In0.4375Al0.5625As0.4375P0.5625/Ga0.75In0.25P heterojunction, coherently strained to (110)-oriented GaAs; ML-HSE06 + SOC (remark: this method failed a lab check); valence-band edge of In0.4375Al0.5625As0.4375P0.5625 above that of In0.25Ga0.75P: 0.0 eV
glassy Ge–Si–Se (8 at.% Ge, 30 at.% Si and 62 at.% Se); ML-r2SCAN+rVV10 (remark: a learned potential made the glass); Young modulus: 16 GPa
Na6OSI2 (space group Amm2); ML-r2SCAN; electronic contribution to the dielectric constant: 3.3
La7BF12 (space group R-3); ML-r2SCAN+rVV10; estimated bandgap: 0.0 eV
Li2Ca2Si2O7 (space group C2), neutral O vacancy, O-rich limit; ML-HSE06; formation energy: 5.8 eV
CoSn2 on top of InGaP2 (001); ML-r2SCAN with HSE06 band edges (remark: this method failed a lab check); φBn: 0.9 eV
AgV5O13 (space group Cmcm); ML-r2SCAN; mh: 7 m_e
cubic CdF2 (111)/tetragonal AgGaS2 (110) heterojunction, coincidence cell 2; ML-r2SCAN+rVV10 with HSE06 band edges; valence-band edge of CdF2 above that of AgGaS2: -3.6 eV
glassy W–Cu–C–H (64 at.% W, 4 at.% Cu, 11 at.% C and 21 at.% H, density 2.218 g/cm³); ML-r2SCAN+rVV10 (remark: a learned potential made the glass); formation energy per atom (E_form): 0.4 eV per atom
LiCaSiO3(OH) (space group P2_1), Al dopant on a Si site; ML-r2SCAN with HSE06 band edges (remark: further charges may be stable); (0/-) defect level above the top of the valence band: 1.7 eV
La2Ni (101) surface (space group Pnma); ML-r2SCAN; specific surface energy: 0.8 J m⁻²
Fm-3m Al(110) on C2/c LuNbO4(110), fit 3; ML-r2SCAN+rVV10 with HSE06 band edges (remark: this method failed a lab check); φBn: 0.8 eV
silicon disulfide (space group P2_1/c), Al dopant on a Si site; ML-r2SCAN with HSE06 band edges (remark: further charges may be stable); (0/-) defect level above the top of the valence band: 1.1 eV
PtCOCl2 (space group P42/m), temperature: 300; ML-r2SCAN+rVV10; r2SCAN-BTE orientationally averaged lattice thermal conductivity at 300 K in the isotopically pure limit: 1.7 W m⁻¹ K⁻¹
amorphous As47S17Te30Se6; ML-r2SCAN+D3 (remark: a learned potential made the glass); estimated bandgap without tail states: 1.3 eV
glassy Hf-Al-Zr-O-N (cation ratio Hf:Al:Zr = 82:9:9, N/(N+O) = 0.32); ML-r2SCAN+rVV10 (remark: a learned potential made the glass); Young modulus: 162 GPa
SnCdSe2 (space group Pmn2_1); ML-r2SCAN+rVV10; shear modulus of elasticity: 14 GPa
Tl2U3Se6 (331) surface (space group Fm-3m); ML-r2SCAN; work function Φ: 4.1 eV
YAsO3 (space group P21/c), (010) surface; ML-r2SCAN; specific surface energy: 0.5 J m⁻²
BiXeF7 (space group P21/c); ML-r2SCAN; r2SCAN-BTE orientationally averaged lattice thermal conductivity at 300 K in the isotopically pure limit: 0.6 W m⁻¹ K⁻¹
glassy Si0.48Ta0.37Sc0.15Ox; ML-r2SCAN (remark: a learned potential made the glass); estimated E_gap (incl. tail states): 3.9 eV
Zr3SiO8 (space group I-42m), H interstitial defect; an ML model of the study of a defect (r2SCAN, against HSE06's band edges) (remark: further charges may be stable); defect formation energy at mid-gap under the most favorable growth conditions: 1.1 eV
Mg4SnGe3Sb4As4 (space group Cm), Sn on the Mg site; ML-r2SCAN+rVV10 with HSE06 band edges (remark: further charges may be stable); (+/0) defect level above the top of the valence band: 0.8 eV
ZrAl5 (space group Cmmm); ML-r2SCAN; shear modulus of elasticity: 56 GPa